Estimates for ideal, clean interfaces

{"compound": "cubic LaSe(100) on top of W(100) (Im3̄m)", "method": "estimated r²SCAN+rVV10", "interface separation energy [J/m²]": 2.25}
{"compound": "hexagonal NbN(101̄1) on top of rhombohedral KLuS₂(101̄4)", "method": "estimated r²SCAN+rVV10", "remark": "this method failed a lab check: work of separation", "interface separation energy [J/m²]": 1.82}
{"compound": "cubic TmAu(110) on top of tetragonal Bi₂O₂Se(103)", "method": "estimated r²SCAN+rVV10", "remark": "this method failed a lab check: work of separation", "interface separation energy [J/m²]": 2.23}
{"compound": "rhombohedral Fe₂O₃(101̄1) on top of orthorhombic SrCaGe(100)", "method": "estimated r²SCAN+rVV10", "interface separation energy [J/m²]": 2.5}
{"compound": "tetragonal SrGa₄(101) on top of tetragonal Ta₂Si(101)", "method": "estimated r²SCAN+rVV10", "interface separation energy [J/m²]": 2.81}
{"compound": "Fm-3m Co2FeAl(111) on Fm-3m CeO2(111)", "method": "estimated r²SCAN+rVV10", "remark": "this method failed a lab check: work of separation", "interface separation energy [J/m²]": 2.9}
{"compound": "cubic ErNiSb(110) on top of tetragonal Sr₄As₂O(110)", "method": "estimated r²SCAN+rVV10", "interface separation energy [J/m²]": 0.99}
{"compound": "Pnma CoB(001) on P63/mmc Os(10-11)", "method": "estimated r²SCAN+rVV10", "interface separation energy [J/m²]": 5.45}
{"compound": "tetragonal MnPt(001) on top of orthorhombic Ir₂Si(001)", "method": "estimated r²SCAN+rVV10", "interface separation energy [J/m²]": 4.14}
{"compound": "P42/mnm TiO2(101) on I-4 InPS4(100)", "method": "estimated r²SCAN+rVV10", "interface separation energy [J/m²]": 0.36}
{"compound": "orthorhombic HfGe₂(021) on top of cubic AlSb(110)", "method": "estimated r²SCAN+rVV10", "remark": "this method failed a lab check: work of separation", "interface separation energy [J/m²]": 1.02}
{"compound": "Sr(001) in contact with rock salt-type ZrC(110)", "method": "estimated r²SCAN+rVV10", "remark": "this method has passed no lab check, and failed one on pairs that react", "work of interfacial separation per unit area [J/m²]": 2.16}
{"compound": "rhombohedral Ti₅Al₂C₃(0001) on top of cubic LaPb₃(111)", "method": "estimated r²SCAN+rVV10", "interface separation energy [J/m²]": 2.7}
{"compound": "rhombohedral PdCoO₂(0001) on top of tetragonal AgGaS₂(103)", "method": "estimated r²SCAN+rVV10", "remark": "this method failed a lab check: work of separation", "interface separation energy [J/m²]": 2.64}
{"compound": "hexagonal ZrB₂(101̄1) on top of rhombohedral CuAlO₂(112̄0)", "method": "estimated r²SCAN+rVV10", "remark": "this method failed a lab check: work of separation", "interface separation energy [J/m²]": 1.51}
{"compound": "Im-3m Mo(110) on P4/nmm PaAs2(001)", "method": "estimated r²SCAN+rVV10", "interface separation energy [J/m²]": 3.08}
{"compound": "trigonal SiO₂(101̄0) on top of rhombohedral MgTiO₃(011̄2)", "method": "estimated r²SCAN+rVV10", "interface separation energy [J/m²]": 3.85}
{"compound": "tetragonal Sr₄P₂O(001) on top of orthorhombic BaI₂(100)", "method": "estimated r²SCAN+rVV10", "interface separation energy [J/m²]": 0.3}
{"compound": "cubic TaC(100) on top of trigonal Ti₂O(011̄1)", "method": "estimated r²SCAN+rVV10", "interface separation energy [J/m²]": 2.78}
{"compound": "hexagonal MoS₂(0001) on top of orthorhombic Ca₂SnO₄(010)", "method": "estimated r²SCAN+rVV10", "interface separation energy [J/m²]": 0.57}
{"compound": "Pm-3m TbHg(111) on P63/mmc Ti2AlC(0001)", "method": "estimated r²SCAN+rVV10", "interface separation energy [J/m²]": 3.03}
{"compound": "Cmcm Gd3NbO7(010) on P42/nmc ZrO2(001)", "method": "estimated r²SCAN+rVV10", "interface separation energy [J/m²]": 1.35}
{"compound": "cubic TiTc(111) on top of cubic Si(100)", "method": "estimated r²SCAN+rVV10", "remark": "this method failed a lab check: work of separation", "interface separation energy [J/m²]": 4.89}
{"compound": "Al(001) on PbWO4(001) (scheelite structure)", "method": "estimated r²SCAN+rVV10", "remark": "this method failed a lab check: a work of adhesion's change between two substrates", "work of interfacial separation per unit area [J/m²]": 0.93}